Estimated by a model fitted to DFT

{"compound": "NdCd (111) covered by Tm (0001)", "method": "surrogate r2SCAN+rVV10", "interfacial work of separation [J/m^2]": 2.21}
{"compound": "BaBiO3 (010) covered by AcOCl (001)", "method": "surrogate r2SCAN+rVV10", "interfacial work of separation [J/m^2]": 1}
{"compound": "LaGa2 (10-11) covered by NiSb (10-10)", "method": "surrogate r2SCAN+rVV10", "interfacial work of separation [J/m^2]": 1.7}
{"compound": "Li2O (111) covered by AuSn (0001)", "method": "surrogate r2SCAN+rVV10", "remark": "this method failed a lab check: work of separation", "interfacial work of separation [J/m^2]": 0.59}